Approximate values from a learned model for real and hypothetical materials (not calculations):

Crystal & Theory & Remark & Modulus of elasticity [GPa] \\
\hline
amorphous Si$_{0.76}$La$_{0.18}$Hf$_{0.06}$O$_{1.91}$ & ML-r2SCAN+rVV10 & a learned potential made the glass & 68 \\